Machine-learning estimates, not calculations

[ML-HSE06] hafnium oxide (HfO₂) in Pca2₁, no. 29, Nb–Cu defect pair (Nb_{Hf}–Cuᵢ): binding energy of the complex for Nb_{Hf} (q = 0) + Cuᵢ (q = +1) → (Nb_{Hf}–Cuᵢ) (q = +1) (positive means attraction) = 0.42 eV